These calculated values have been blurred a little, so none is exact.

Estimated E$_b$ (neutral defects, positive = bound) for a defect pair of an interstitial O atom and Mg substituting for Si in beta-trisilicon tetranitride (remark: Mg_Si–O_i(0) can rearrange into a lower defect; Mg_Si–O_i can rearrange into a lower defect) (approximate DFT-HSE06): 1.08 eV.
Approximate DFT-HSE06 | Zr on Hf's site next to Zr on Hf's site in monoclinic HfO2 (P21/c) | E$_b$ (neutral defects, positive = bound) | about -0.04 eV
For the E$_b$ (neutral defects, positive = bound) of a defect pair of an interstitial F atom and C substituting for O in alpha-quartz silicon dioxide (P3$_2$21, no. 154) (remark: C_O–F_i can rearrange into a lower defect; F_i can rearrange into a lower defect), approximate DFT-HSE06 yields 4.34 eV.
For the E$_b$ (neutral defects, positive = bound) of Ga on Zr's site next to Ga on Zr's site in monoclinic ZrO2 (P21/c), approximate DFT-HSE06 yields 1.64 eV.
The E$_b$ (neutral defects, positive = bound) for a defect pair of Nb substituting for Ti and La substituting for Sr in antiferrodistortive strontium titanium oxide (remark: sensitive to the host's soft mode; the perfect host can distort, which the reference lacks), according to approximate DFT-HSE06, is about -0.62 eV.
This section concerns P on C's site next to interstitial O in 4H-SiC (P63mc), whose E$_b$ (neutral defects, positive = bound) in approximate DFT-HSE06 is about 0.2 eV.
